Formula	Symmetry	System	Method	Remark	Result
LiF (100)/Ag$_{2}$BaGeS$_{4}$ (001) junction	-	-	ML-r2SCAN+rVV10	this method failed a lab check	work of separation 0.25 J/m²
HfMn3Ni12	R3	-	ML-r2SCAN	-	plasma frequency 3.21 eV
MoHg$_{2}$B$_{6}$	No. 191	-	ML-r2SCAN	-	bulk modulus 132 GPa
amorphous S63Sc24Sr13 oxide	-	-	ML-r2SCAN	a learned potential made the glass	formation energy -2.65 eV/atom
RuAl (110) on Ag$_{2}$ZnSiS$_{4}$ (010)	-	-	ML-r2SCAN+rVV10 with HSE06 band edges	this method failed a lab check	electron barrier 1.27 eV
Hf3PdIn4	I4/mmm	-	ML-r2SCAN	-	shear modulus 48.8 GPa
Y$_{2}$Al$_{4}$N$_{5}$	No. 166	-	ML-r2SCAN	-	formation energy -1.46 eV per atom
SrLaSeO	No. 160	-	ML-r2SCAN+rVV10	-	plasma frequency 2.72 eV
AlP/GaAs0.875P0.125 on GaAs(110)	-	-	ML-HSE06+SOC	this method failed a lab check	electron barrier from the first layer into the second 0.25 eV
triclinic HfZrO$_{4}$ (001) [baddeleyite (001)]/Ge$_{2}$As$_{2}$Te$_{5}$ (0001) junction	-	-	ML-r2SCAN+rVV10	this method failed a lab check	work of separation 0.37 J/m²
Sc$_{3}$Mn$_{4}$CoIrW(421)	No. 123	-	ML-r2SCAN	-	work function 3.66 eV
CaAgAuIn	No. 123	-	ML-r2SCAN	-	bulk modulus 64 GPa
Y3Ni4Ga7	C2/m	-	ML-r2SCAN	-	estimated band gap 0.00 eV
NaInSn$_{2}$P$_{4}$	No. 82	-	ML-r2SCAN+D4	-	mean lattice thermal conductivity with one isotope of each element at 300 K by the Boltzmann equation in r2SCAN 4.8 W/(m K)
amorphous Sb21Se54In25	-	-	ML-r2SCAN with HSE06's shift	a learned potential made the glass; this method failed a lab check	estimated Tauc gap 1.29 eV
a-Si$_{0.68}$Sr$_{0.21}$Al$_{0.11}$O$_{1.735}$	-	-	ML-r2SCAN	a learned potential made the glass	static dielectric constant 6.32
Lu2Ta3BeFeO13	P-1	-	ML-HSE06	-	estimated band gap 4.00 eV
Ta$_{2}$C (01$\bar{1}$1)/LaZn (110) junction	-	-	ML-r2SCAN+rVV10	this method failed a lab check	work of separation 2.69 J/m²
CaB$_{12}$	No. 225	neutral boron-site vacancy (V$_{B}$), B-rich	ML-r2SCAN	-	formation energy 3.75 eV
amorphous Zr$_{0.8}$Sr$_{0.2}$O$_{1.8}$ on top of WSe$_{2}$ monolayer	-	-	ML-r2SCAN with hybrid band edges	a learned potential made the glass; this method failed a lab check	electron barrier 1.96 eV
Na$_{2}$ZnTiO$_{4}$	No. 7	-	ML-r2SCAN	-	electronic permittivity by r2SCAN 3.06
film of RuS$_{2}$ (100) on CaMg$_{2}$N$_{2}$ (0001)	-	-	ML-r2SCAN+rVV10 with HSE06 band edges	-	valence offset (film less substrate) -1.12 eV
interface between ScPd and Si (110)	-	-	ML-r2SCAN	-	interface energy 0.25 J/m²
Mg5Ga2 on BP(001)	-	-	ML-r2SCAN with HSE06 band edges	this method failed a lab check	electron barrier 0.95 eV